Surrogate-model predictions

a film of orthorhombic ScGe2(021) on cubic Si(110) was studied in ML-estimated r2SCAN+rVV10 (remark: this method failed a lab check: work of separation), where its work of separation W_sep equals 2.08 J/m^2.

a film of cubic KMgF3(100) on tetragonal AlGaAs2(100) [zincblende (110)] was studied in ML-estimated r2SCAN+rVV10, where its work of separation W_sep equals 0.45 J/m^2.

Within ML-estimated r2SCAN+rVV10, a film of orthorhombic Ti6Ge5(010) on cubic Au(111) is found to have a work of separation W_sep of 2.79 J/m^2.

a film of hexagonal Tm(0001) on cubic SrMg(100) was studied in ML-estimated r2SCAN+rVV10, where its work of separation W_sep equals 1.79 J/m^2.